Estimated by a model fitted to DFT

## I41md NbAs(101) on Fm-3m ZrN(100)
ML-r2SCAN+rVV10 results
work per unit area to separate the interface into two free surfaces: 2.01 J/m²

## film of Ca(001) on Ta-ended TaN(0001) (tungsten carbide structure)
ML-r2SCAN+rVV10 results
remark: this method has passed no lab check, and failed one on pairs that react
reversible work per unit area to separate the interface into two free surfaces: 2.49 J/m²

## R-3 Mo3Te4(10-11) on P21/m Ir4Si5(001)
ML-r2SCAN+rVV10 results
work per unit area to separate the interface into two free surfaces: 1.13 J/m²

## trigonal SrSb₂O₆(101̄1) covered by tetragonal SnO₂(101)
ML-r2SCAN+rVV10 results
work per unit area to separate the interface into two free surfaces: 2.01 J/m²

## cubic Nb₃Pt(100) covered by cubic Laves phase HfMo₂(100)
ML-r2SCAN+rVV10 results
work per unit area to separate the interface into two free surfaces: 6.06 J/m²

## hexagonal MoSe₂(0001) covered by orthorhombic GeF₂(101)
ML-r2SCAN+rVV10 results
work per unit area to separate the interface into two free surfaces: 0.19 J/m²

## cubic BeS(110) covered by rhombohedral PdCoO₂(011̄2)
ML-r2SCAN+rVV10 results
remark: this method failed a lab check: work of separation
work per unit area to separate the interface into two free surfaces: 0.68 J/m²

## monoclinic Cu₂SiS₃(010) covered by cubic Cs₂PtCl₆(110)
ML-r2SCAN+rVV10 results
work per unit area to separate the interface into two free surfaces: 0.35 J/m²

## rhombohedral SrNiF₆(112̄0) covered by cubic MgAg(100)
ML-r2SCAN+rVV10 results
remark: this method failed a lab check: work of separation
work per unit area to separate the interface into two free surfaces: 5.25 J/m²

## TiO₂(112) (I4₁/amd) covered by cubic AgCl(100)
ML-r2SCAN+rVV10 results
work per unit area to separate the interface into two free surfaces: 0.62 J/m²

## cubic Mo₃Ga(100) covered by TaN(101̄0) (P6̄2m)
ML-r2SCAN+rVV10 results
work per unit area to separate the interface into two free surfaces: 5.08 J/m²

## cubic SrTl(110) covered by fcc Pb(100)
ML-r2SCAN+rVV10 results
work per unit area to separate the interface into two free surfaces: 1.08 J/m²

## Pm-3m HoHg(111) on Pm-3m TbZn(111)
ML-r2SCAN+rVV10 results
work per unit area to separate the interface into two free surfaces: 2.89 J/m²

## scheelite-type ZrGeO₄(001) covered by cubic ZrN(100)
ML-r2SCAN+rVV10 results
remark: this method failed a lab check: work of separation
work per unit area to separate the interface into two free surfaces: 2.01 J/m²

## C2/m NbTe2(10-1) on R-3m KLaO2(10-14)
ML-r2SCAN+rVV10 results
remark: this method failed a lab check: work of separation
work per unit area to separate the interface into two free surfaces: 0.42 J/m²

## Pm-3m TiRu(110) on Fm-3m Pb(111)
ML-r2SCAN+rVV10 results
work per unit area to separate the interface into two free surfaces: 2.43 J/m²

## film of Al(111) on LiNbO₃(112̄0) (lithium niobate type)
ML-r2SCAN+rVV10 results
remark: this method failed a lab check: a work of adhesion's change between two substrates
reversible work per unit area to separate the interface into two free surfaces: 1.29 J/m²

## rhombohedral Y₂C(0001) covered by rutile RuO₂(110)
ML-r2SCAN+rVV10 results
work per unit area to separate the interface into two free surfaces: 4.8 J/m²

## cubic Mo₃Ge(111) covered by cubic V₃Sn(111)
ML-r2SCAN+rVV10 results
work per unit area to separate the interface into two free surfaces: 5.78 J/m²

## cubic HfRu(110) covered by TaN(101̄0) (P6̄2m)
ML-r2SCAN+rVV10 results
work per unit area to separate the interface into two free surfaces: 4.22 J/m²

## tetragonal CdSiAs₂(101) covered by cubic TaN(100)
ML-r2SCAN+rVV10 results
remark: this method failed a lab check: work of separation
work per unit area to separate the interface into two free surfaces: 0.62 J/m²

## orthorhombic BaCO₃(100) covered by fcc Au(111)
ML-r2SCAN+rVV10 results
remark: this method failed a lab check: work of separation
work per unit area to separate the interface into two free surfaces: 0.57 J/m²

## cuprite Cu₂O(110) covered by hexagonal C(0001)
ML-r2SCAN+rVV10 results
remark: this method failed a lab check: work of separation
work per unit area to separate the interface into two free surfaces: 0.65 J/m²

## P63/mmc Ru2B3(10-10) on P6/mmm TiB2(10-12)
ML-r2SCAN+rVV10 results
work per unit area to separate the interface into two free surfaces: 4.93 J/m²